Surrogate-model predictions

{"formula": "4H-silicon carbide", "case": "As-S pair (As_Si–S_Si)", "xc": "surrogate hybrid DFT (HSE06)", "remark": "shallow levels aren't counted", "donor ionization energy (+/0) [eV]": 0.1}
{"formula": "h-BN", "sg": "P63/mmc", "case": "interstitial H next to interstitial Na", "xc": "surrogate hybrid DFT (HSE06)", "remark": "shallow levels aren't counted", "charge-state transition level (2+/0) under the CBM [eV]": 3.93}
{"formula": "GaN (gallium nitride)", "case": "Al-Nb pair (Al_Ga–Nb_Ga)", "xc": "ML-hybrid DFT (HSE06)", "remark": "shallow levels aren't counted", "donor ionization energy (+/0) [eV]": 0.51}
{"formula": "C-type scandium oxide", "case": "Al-C pair (Al_Sc–C_Sc)", "xc": "estimated hybrid DFT (HSE06)", "remark": "shallow levels aren't counted", "charge-state transition level (-/3-) under the CBM [eV]": 0.91}